Estimates, from a fitted model

# ML-estimated lattice component of the thermal conductivity [W/(m K)]; ML-estimated heat conductivity [W/(m K)]; ML-estimated bulk modulus [GPa]; ML-estimated volume per atom [Å³ per atom]; ML-estimated formation enthalpy [eV/atom]
LuNi0.9Co0.1Sb, 4.0 3.0 106 20.0 -0.89
Sr3Sb2.8Lu1.2S9, 1.0 0.71 44.1 25.1 -1.45
In3HgTe3I5, 0.47 0.49 16.6 38.9 -0.48
EuMg2O2, 5.8 3.6 83 15.07 -2.49
Gd5Ag2Si6 [Pbam], 3.8 3.3 88 20.9 -0.72
ordered SnTe0.5S0.5, 0.79 0.8 35.4 28.0 -0.39
Na2Ge2MgS6, 1.3 1.4 28.4 23.0 -0.98
Cu9PbBr2 [P63/mmc], 1.0 23 71 16.01 -0.12
Cr5Pb3, 2.5 3.1 71 18.30 0.16
EuBe0.12Zn1.88As2, 2.7 2.8 56 22.0 -0.78
Mg0.98Fe2.8Mo1.2Sb12.08 [Im-3], 1.6 1.6 92 22.3 -0.10
Yb6Cr43W4, 13 11 154 13.92 0.08
CePt3B0.86Si0.14, 3.7 14 159 16.19 -0.90
InGeS3, 3.0 1.9 38.6 22.4 -0.61
Ge3O8, 11 7.6 43.3 14.11 -1.27
RuGe0.09Sn2S0.91 [Im-3], 1.7 2.6 107 20.2 -0.42